Sr0.5Pb0.5SnO3/SrZr0.25Sn0.75O3 on PbSn0.75Ti0.25O3(001) / an ML model of a dielectric-dependent hybrid + spin-orbit coupling (remark: this method failed a lab check) / conduction band discontinuity ΔEc (positive if higher in the second layer): 1.03 eV
interface of BaSnO3 with AgNbO3, coherently strained to (001)-oriented K0.5Na0.5Ta0.25Nb0.75O3 / an ML model of a dielectric-dependent hybrid + spin-orbit coupling (remark: this method failed a lab check) / conduction band discontinuity ΔEc (positive if higher in the second layer): -0.21 eV
La0.5Bi0.5Al0.25Sc0.75O3/La0.5Y0.5AlO3 on PbTiO3(001) / an ML model of a dielectric-dependent hybrid + spin-orbit coupling (remark: this method failed a lab check) / conduction band discontinuity ΔEc (positive if higher in the second layer): 1.99 eV
interface of KNbO3 with Pb0.5Sr0.5HfO3, coherently strained to (001)-oriented Sr0.5Pb0.5HfO3 / an ML model of a dielectric-dependent hybrid + spin-orbit coupling (remark: this method failed a lab check) / conduction band discontinuity ΔEc (positive if higher in the second layer): 2.08 eV
PbZrO3/Ba0.5Sr0.5ZrO3 on BaSnO3(001) / an ML model of a dielectric-dependent hybrid + spin-orbit coupling (remark: this method failed a lab check) / conduction band discontinuity ΔEc (positive if higher in the second layer): 0.92 eV
interface of SrTi0.5Zr0.5O3 with LaY0.25Al0.75O3, coherently strained to (001)-oriented LaAl0.75Sc0.25O3 / an ML model of a dielectric-dependent hybrid + spin-orbit coupling (remark: this method failed a lab check) / conduction band discontinuity ΔEc (positive if higher in the second layer): 1.70 eV
β-Al1.25In0.25Ga0.5O3/β-Al0.75In0.25GaO3 on β-Al0.25In0.25Ga1.5O3(010) / an ML model of a dielectric-dependent hybrid + spin-orbit coupling (remark: this method failed a lab check) / conduction band discontinuity ΔEc (positive if higher in the second layer): -0.22 eV
interface of Pb0.5Ba0.5TiO3 with CaTi0.5Hf0.5O3, coherently strained to (001)-oriented SrTiO3 / an ML model of a dielectric-dependent hybrid + spin-orbit coupling (remark: this method failed a lab check) / conduction band discontinuity ΔEc (positive if higher in the second layer): 1.16 eV
Ba0.5Sr0.5ZrO3/NaTa0.25Sb0.75O3 on Ba0.5Pb0.5TiO3(001) / an ML model of a dielectric-dependent hybrid + spin-orbit coupling (remark: this method failed a lab check) / conduction band discontinuity ΔEc (positive if higher in the second layer): -1.92 eV
KTaO3/LaAl0.25Lu0.75O3 on NaNbO3(001) / an ML model of a dielectric-dependent hybrid + spin-orbit coupling (remark: this method failed a lab check) / conduction band discontinuity ΔEc (positive if higher in the second layer): 3.25 eV
interface of AgNb0.75Ta0.25O3 with LaScO3, coherently strained to (001)-oriented AgTa0.25Nb0.75O3 / an ML model of a dielectric-dependent hybrid + spin-orbit coupling (remark: this method failed a lab check) / conduction band discontinuity ΔEc (positive if higher in the second layer): 3.11 eV
interface of Ca0.5Ba0.5HfO3 with KNbO3, coherently strained to (001)-oriented SrTiO3 / an ML model of a dielectric-dependent hybrid + spin-orbit coupling (remark: this method failed a lab check) / conduction band discontinuity ΔEc (positive if higher in the second layer): -2.79 eV
interface of CaTiO3 with SrZrO3, coherently strained to (001)-oriented Ba0.5Ca0.5TiO3 / an ML model of a dielectric-dependent hybrid + spin-orbit coupling (remark: this method failed a lab check) / conduction band discontinuity ΔEc (positive if higher in the second layer): 1.54 eV
K0.5Na0.5TaO3/KTa0.75Nb0.25O3 on NdScO3(001) / an ML model of a dielectric-dependent hybrid + spin-orbit coupling (remark: this method failed a lab check) / conduction band discontinuity ΔEc (positive if higher in the second layer): -0.36 eV
β-Al0.75In0.25GaO3/β-Al0.75Ga1.25O3 on β-Al0.25Ga1.75O3(010) / an ML model of a dielectric-dependent hybrid + spin-orbit coupling (remark: this method failed a lab check) / conduction band discontinuity ΔEc (positive if higher in the second layer): 0.28 eV
interface of NaSbO3 with SrZrO3, coherently strained to (001)-oriented BaTiO3 / an ML model of a dielectric-dependent hybrid + spin-orbit coupling (remark: this method failed a lab check) / conduction band discontinuity ΔEc (positive if higher in the second layer): 3.24 eV